These calculated values have been blurred a little, so none is exact.

For the Pmn21 WTe2(001)/Cmce P(010) interface (remark: this method failed a lab check: work of separation), we find the approximate r2SCAN+rVV10 W_sep to be 0.65 J/m2.
The approximate r2SCAN+rVV10 data give the W_sep for the P-6m2 NbN(10-10)/F-43m SiC(110) interface (remark: this method failed a lab check: work of separation) as 3.6 J/m2.
Approximate r2SCAN+rVV10 W_sep for the I4/m Ba2CaWO6(112)/P21/m TiS3(001) interface: 0.4 J/m2.
The approximate r2SCAN+rVV10 value of the W_sep for the P-3m1 ZrS2(0001)/I-42d MgGeP2(110) interface is 0.30 J/m2.
In approximate r2SCAN+rVV10, the W_sep associated with the P-3m1 SrZn2P2(0001)/Fm-3m ZrO2(111) interface is about 0.5 J/m2.
Using approximate r2SCAN+rVV10, we find that the W_sep for Al(111) in contact with rutile-structured RuO2(110) (remark: this method failed its lab check) is about 3.12 J/m2.
